Q: What does ML-r2SCAN+rVV10 give for amorphous SiO2–Y2O3–MgO (66.7 mol% SiO2, 17 mol% Y2O3, 16.4 mol% MgO) (remark: a learned potential made the glass)?
A: The formation energy per atom (E_form) is -3.25 eV atom⁻¹.